Estimated by a model fitted to DFT

{"formula": "MgO", "sg": "Fm-3m", "case": "complex of Zr replacing a Mg atom and a H interstitial", "xc": "estimated HSE06", "energy released by the reaction Zr_Mg(+2) + H_i(-1) → Zr_Mg–H_i(+1) [eV]": 2.17}
{"formula": "InGaZnO4", "sg": "P2/m", "case": "Be at a site normally held by In immediately neighbouring P at a site normally held by Ga, an ordered alloy", "xc": "ML-estimated HSE06", "binding energy (Fermi level at the conduction band's bottom) [eV]": 0.64}
{"formula": "C-type Sc2O3", "case": "complex of a single Cd atom replacing Sc and interstitial K at nearest-neighbour separation", "xc": "ML-HSE06", "neutral-state association energy [eV]": 5.14}
{"formula": "wurtzite AlN", "sg": "P63mc", "case": "one Sc atom in place of a host Al atom and Ga substituting for N on neighbouring sites", "xc": "ML-predicted HSE06", "binding energy (Fermi level at mid-gap) [eV]": 0.28}
{"formula": "β-Ga2O3", "sg": "C2/m", "case": "nearest-neighbor pair of an extra, interstitial Ni atom and Ca substituting for Ga", "xc": "ML-HSE06", "defect-pair binding energy for Ca_Ga(-1) + Ni_i(0) → Ca_Ga–Ni_i(-1) [eV]": 0.31}
{"formula": "HfZrO4", "sg": "Pc", "case": "B on the Zr sublattice adjacent to one Ti atom in place of a host Hf atom, an ordered alloy", "xc": "surrogate HSE06", "pair binding energy (B_Zr(-1) + Ti_Hf(0) → B_Zr–Ti_Hf(-1)) [eV]": 0.37}
{"formula": "β-Si3N4", "case": "Li_Si-P_N complex", "xc": "surrogate HSE06", "association energy for Li_Si(-3) + P_N(0) → Li_Si–P_N(-3) [eV]": 0.49}
{"formula": "diamond cubic Si", "sg": "Fd-3m", "case": "Li atom occupying a Si site next to interstitial N", "xc": "ML-estimated HSE06", "complex binding energy for total charge 0 [eV]": 2.2}
{"formula": "wurtzite ZnO", "sg": "P63mc", "case": "first-neighbour pair formed by substitutional P on the O site and a single Mo atom replacing Zn", "xc": "ML-predicted HSE06", "binding energy associated with Mo_Zn(+2) + P_O(+1) → Mo_Zn–P_O(+3) [eV]": 0.6}
{"formula": "germanium", "case": "Fe_i-Fe_i pair", "xc": "estimated HSE06", "energy lowering upon pairing, Fe_i(0) + Fe_i(0) → Fe_i–Fe_i(0) [eV]": 0.32}
{"formula": "α-Al2O3", "case": "nearest-neighbour pair of the Zr_Al substitutional defect and one Cu atom in an interstitial position", "xc": "ML-HSE06", "energy gain upon Zr_Al(-1) + Cu_i(+1) → Zr_Al–Cu_i(0) [eV]": 1.8}
{"formula": "α-quartz SiO2", "case": "As_O-Ga_Si pair", "xc": "estimated HSE06", "complex binding energy, As_O(-1) + Ga_Si(-1) → As_O–Ga_Si(-2) [eV]": -0.81}